Machine-learning estimates, not calculations

Im-3m Nb(100) on a P4132 Nb3Al2C(100) substrate
functional: estimated r²SCAN+rVV10
work of separation: 4.6 J/m²

P63/mmc Mg(10-10) on a P63/mmc GaS(0001) substrate
functional: estimated r²SCAN+rVV10
remark: this method failed a lab check: work of separation
work of separation: 0.4 J/m²

P312 SrGeTeO6(11-20) on C2/c SrAl4O7(100)
functional: estimated r²SCAN+rVV10
work of separation: 1.6 J/m²

Fm-3m HoS(100) on a P63/mmc WS2(0001) substrate
functional: estimated r²SCAN+rVV10
remark: this method failed a lab check: work of separation
work of separation: 0.8 J/m²

P4/mmm FeNi(001) on a P-4m2 AlGaAs2(001) [zincblende (100)] substrate
functional: estimated r²SCAN+rVV10
remark: this method failed a lab check: work of separation
work of separation: 2.3 J/m²

Fm-3m ThSe(100) on a Fm-3m VN(100) substrate
functional: estimated r²SCAN+rVV10
work of separation: 1.7 J/m²

Pnma YScO3(001) on an I-42d CuInS2(110) substrate
functional: estimated r²SCAN+rVV10
work of separation: 1.2 J/m²

Fm-3m Ag(110) on P2/c ScNbO4(010)
functional: estimated r²SCAN+rVV10
remark: this method failed a lab check: work of separation
work of separation: 0.7 J/m²

P-6m2 WN(0001) on P-6m2 WC(10-11)
functional: estimated r²SCAN+rVV10
work of separation: 6.1 J/m²

P-421c Pd4Se(001) on an I-4 Cu2ZnSnS4(100) substrate
functional: estimated r²SCAN+rVV10
remark: this method failed a lab check: work of separation
work of separation: 2.3 J/m²

Fm-3m La(100) on a Pm-3m LaSn3(100) substrate
functional: estimated r²SCAN+rVV10
work of separation: 2.3 J/m²

P63/mmc NiSb(0001) on a Fm-3m LaMg3(111) substrate
functional: estimated r²SCAN+rVV10
work of separation: 3.1 J/m²

P4/mmm TiAl(110) on a Fd-3m YNi2(100) substrate
functional: estimated r²SCAN+rVV10
work of separation: 3.2 J/m²

Fm-3m HfC(100) on a Fm-3m Li2O(111) substrate
functional: estimated r²SCAN+rVV10
remark: this method failed a lab check: work of separation
work of separation: 0.6 J/m²

Immm LiC(112) on P4/nmm BiOBr(001)
functional: estimated r²SCAN+rVV10
work of separation: 0.3 J/m²

Fd-3m NdPt2(111) on a Cmc21 Al4CO4(010) substrate
functional: estimated r²SCAN+rVV10
remark: this method failed a lab check: work of separation
work of separation: 1.8 J/m²